Estimated by a model fitted to DFT

With ML-predicted r2SCAN+rVV10, we obtain for a CsCl-type TiRe(100)/inverse perovskite Ti3AlN(110) stack a work of separation of 5.81 J m-2. With ML-predicted r2SCAN+rVV10, we obtain for P4/mmm TiAlN2(110) [rock salt (100)] on P4mm PbTiO3(210) (remark: this method failed a lab check: work of separation) a work of separation of 2.28 J m-2. With ML-predicted r2SCAN+rVV10, we obtain for an α-Ti3SiC2(0001)/hexagonal Mg(0001) stack a work of separation of 2.9 J m-2. With ML-predicted r2SCAN+rVV10, we obtain for P-3m1 Co2AlSi2(01-11) on Pm-3m LaMg(111) a work of separation of 2.35 J m-2. Calculations on a monoclinic PrCuS2(001)/orthorhombic Ag2BaSnS4(001) stack with ML-predicted r2SCAN+rVV10 yield a work of separation of 0.83 J m-2. Calculations on Na(110) on Sb2O3(100) (valentinite structure) with ML-predicted r2SCAN+rVV10 (remark: this method failed a lab check: a work of adhesion's change between two substrates) yield a work of separation of 0.42 J m-2. Calculations on Pm-3m ScAl3(110) on Fm-3m Ir(110) with ML-predicted r2SCAN+rVV10 yield a work of separation of 5.18 J m-2. With ML-predicted r2SCAN+rVV10, we obtain for Cr(110) on a B-ended aluminium diboride-type YB2(0001) substrate (remark: this method has passed no lab check, and failed one on pairs that react) a work of separation of 6.17 J m-2. With ML-predicted r2SCAN+rVV10, we obtain for a hcp Er(10-10)/trigonal ZrSe2(0001) stack (remark: this method failed a lab check: work of separation) a work of separation of 2.27 J m-2. Calculations on a TiSi2(111) (Fddd)/tetragonal MoSi2(001) stack with ML-predicted r2SCAN+rVV10 yield a work of separation of 2.65 J m-2. Calculations on a D019 Ti3Al(0001)/cubic perovskite KMgH3(110) stack with ML-predicted r2SCAN+rVV10 (remark: this method failed a lab check: work of separation) yield a work of separation of 1.97 J m-2. Calculations on a hexagonal NbN(10-10)/hexagonal Zr5Ge3(10-10) stack with ML-predicted r2SCAN+rVV10 yield a work of separation of 3.53 J m-2.